Values estimated by a neural network for known or invented materials (not first-principles results)

[ML-r²SCAN+rVV10] film of ScSb(100) [Fm-3m] on InP(110) [F-43m] (remark: this method failed a lab check): work of separation = 0.69 J/m^2
[ML-r²SCAN+rVV10] film of ThOTe(001) [P4/nmm] on TiIr3(100) [Pm-3m] (remark: this method failed a lab check): work of separation = 2.05 J/m^2
[ML-r²SCAN+rVV10] film of Pd(100) [Fm-3m] on Cu2HgSiTe4(001) [I-42m] (remark: this method failed a lab check): work of separation = 2.26 J/m^2
[ML-r²SCAN+rVV10] film of CdCl2(0001) [R-3m] on MgO(0001)B [P6_3mc], coincidence cell 2 (remark: this method failed a lab check): work of separation = 0.39 J/m^2
[ML-r²SCAN+rVV10] film of LiI(111) [Fm-3m] on Cu(110) [Fm-3m] (remark: this method failed a lab check): work of separation = 0.90 J/m^2
[ML-r²SCAN+rVV10] film of Cs(110) [Im-3m] on Co2FeGa(100) [Fm-3m] (remark: this method failed a lab check): work of separation = 0.87 J/m^2
[ML-r²SCAN+rVV10] film of Al(110) [Fm-3m] on HfMo2(100) [Fd-3m] (remark: this method failed a lab check): work of separation = 4.23 J/m^2
[ML-r²SCAN+rVV10] film of PbS(100) [Fm-3m] on LaRh2(100) [Fd-3m], coincidence cell 4 (remark: this method failed a lab check): work of separation = 2.05 J/m^2
[ML-r²SCAN+rVV10] film of B6As(10-11) [R-3m] on NaBr(100) [Fm-3m] (remark: this method failed a lab check): work of separation = 0.34 J/m^2
[ML-r²SCAN+rVV10] P4/mbm Hf3Si2(100) on F-43m CdSe(110) (remark: this method failed a lab check): work of separation = 2.03 J/m^2
[ML-r²SCAN+rVV10] film of Ti2C(100) [Fd-3m] on NbAs2(001) [C2/m] (remark: this method failed a lab check): work of separation = 3.38 J/m^2
[ML-r²SCAN+rVV10] I4mm Pb2ZrTiO6(110) [perovskite (100)] on P63/mmc C(0001) (remark: this method failed a lab check): work of separation = 0.46 J/m^2
[ML-r²SCAN+rVV10] film of TiN(100) [Fm-3m] on Tb(10-11) [P6_3/mmc] (remark: this method failed a lab check): work of separation = 2.31 J/m^2
[ML-r²SCAN+rVV10] film of ScPt(110) [Pm-3m] on MgAl2O4(110) [Fd-3m] (remark: this method failed a lab check): work of separation = 1.92 J/m^2
[ML-r²SCAN+rVV10] film of MgCl2(0001) [P-3m1] on TiSe2(0001) [P-3m1] (remark: this method failed a lab check): work of separation = 0.20 J/m^2
[ML-r²SCAN+rVV10] I-42m Cu2ZnGeS4(001) on P63/mmc NiSb(10-10) (remark: this method failed a lab check): work of separation = 0.65 J/m^2
[ML-r²SCAN+rVV10] film of CdF2(111) [Fm-3m] on HfSiO4(110) [I4_1/amd] (remark: this method failed a lab check): work of separation = 1.49 J/m^2
[ML-r²SCAN+rVV10] film of ZnGeN2(100) [Pna2_1] on HfO2(10-1) [P2_1/c] (remark: this method failed a lab check): work of separation = 1.99 J/m^2
[ML-r²SCAN+rVV10] film of CaO(100) [Fm-3m] on BN(100) [F-43m] (remark: this method failed a lab check): work of separation = 1.90 J/m^2
[ML-r²SCAN+rVV10] film of Pt2Ge3(100) [Pnma] on K2PtCl4(111) [P4/mmm] (remark: this method failed a lab check): work of separation = 0.64 J/m^2
[ML-r²SCAN+rVV10] I4/mmm Cs2HgO2(001) on P-31m BaSb2O6(10-11) (remark: this method failed a lab check): work of separation = 0.39 J/m^2
[ML-r²SCAN+rVV10] film of Mo2N(001) [I4_1/amd] on B6O(01-12) [R-3m] (remark: this method failed a lab check): work of separation = 3.25 J/m^2
[ML-r²SCAN+rVV10] film of Al(110) [Fm-3m] on CuMnAs(001) [P4/nmm] (remark: this method failed a lab check): work of separation = 3.07 J/m^2
[ML-r²SCAN+rVV10] Fm-3m CeO2(111) on P63/mmc Ti2AlN(0001) (remark: this method failed a lab check): work of separation = 3.88 J/m^2
[ML-r²SCAN+rVV10] film of SrZrO3(010) [Pnma] on TiNiSn(100) [F-43m] (remark: this method failed a lab check): work of separation = 1.77 J/m^2
[ML-r²SCAN+rVV10] film of Mg(10-11) [P6_3/mmc] on LaRh(010) [Cmcm] (remark: this method failed a lab check): work of separation = 1.52 J/m^2
[ML-r²SCAN+rVV10] film of AlInN2(100) [Pmc2_1] [wurtzite (11-20)] on Co(100) [Fm-3m] (remark: this method failed a lab check): work of separation = 2.77 J/m^2
[ML-r²SCAN+rVV10] film of PdTe(0001) [P6_3/mmc] on BaO(100) [Fm-3m] (remark: this method failed a lab check): work of separation = 0.82 J/m^2
[ML-r²SCAN+rVV10] film of Ca2Sn(100) [Pnma] on CaF2(111) [Fm-3m] (remark: this method failed a lab check): work of separation = 0.52 J/m^2
[ML-r²SCAN+rVV10] film of SrS(100) [Fm-3m] on La2O3(0001) [P-3m1] (remark: this method failed a lab check): work of separation = 0.66 J/m^2
[ML-r²SCAN+rVV10] film of AgLaOS(001) [P4/nmm] on GaP(110) [F-43m] (remark: this method failed a lab check): work of separation = 0.96 J/m^2
[ML-r²SCAN+rVV10] film of VH2(110) [Fm-3m] on TiO2(112) [I4_1/amd] (remark: this method failed a lab check): work of separation = 1.52 J/m^2